Predictions of a model fitted to DFT for materials that may not exist:

When a (011)-oriented surface of RaSiO3 (P2_1/c, #14) (from the bulk band edges) is calculated with ML-HSE, the VBM depth below vacuum is 5.67 eV.
We ran ML-HSE on the (11-1) surface of Co3CrO8 (Cc) (from the bulk band edges) and found that its VBM depth below vacuum is 8.02 eV.
We ran ML-HSE on a (311)-oriented surface of Lu2Ti4O11 (C2/c, #15) (from the bulk band edges) and found that its VBM depth below vacuum is 8.26 eV.
We ran ML-HSE on a (10-11)-oriented surface of GaBi(BO3)2 (R-3, #148) (from the bulk band edges) and found that its VBM depth below vacuum is 7.36 eV.
We ran ML-r²SCAN on a (100)-oriented surface of HgSc(CO3)2 (P-1, #2) (from the bulk band edges) and found that its VBM depth below vacuum is 7.30 eV.
When a (131)-oriented surface of BaPdSe (Cmcm, #63) (from the bulk band edges) is calculated with ML-HSE, the VBM depth below vacuum is 3.64 eV.
We ran ML-HSE on a (001)-oriented surface of BeSn2O5 (Cmcm, #63) (from the bulk band edges) and found that its VBM depth below vacuum is 7.66 eV.
We ran ML-HSE on a (001)-oriented surface of Cd2Sn2NP3 (C2, #5) (from the bulk band edges) and found that its VBM depth below vacuum is 4.90 eV.
We ran ML-HSE on the (1-10) surface of Gd8Lu7YO24 (P-1) (from the bulk band edges) and found that its VBM depth below vacuum is 6.61 eV.
When a (010)-oriented surface of BiGa2AlSe6 (C2/c, #15) (from the bulk band edges) is calculated with ML-r2SCAN+rVV10, the VBM depth below vacuum is 5.99 eV.
When the (011) surface of Li8La3YGa4Te16 (C2/c) (from the bulk band edges) is calculated with ML-r2SCAN+rVV10, the VBM depth below vacuum is 5.33 eV.
When the (112) surface of Al3In3RuSe8 (Pmc21) (from the bulk band edges) is calculated with ML-HSE, the VBM depth below vacuum is 5.44 eV.
When the (010) surface of SrHgAs2O7 (P-1) (from the bulk band edges) is calculated with ML-r²SCAN, the VBM depth below vacuum is 7.07 eV.
We ran ML-r²SCAN on a (112)-oriented surface of In2F3 (C2/m, #12) (from the bulk band edges) and found that its VBM depth below vacuum is 5.01 eV.
When a (110)-oriented surface of SrZn2MnF8 (I-4, #82) (from the bulk band edges) is calculated with ML-HSE, the VBM depth below vacuum is 8.07 eV.
When a (110)-oriented surface of BaY4O7 (Pmn2_1, #31) (from the bulk band edges) is calculated with ML-r²SCAN, the VBM depth below vacuum is 4.67 eV.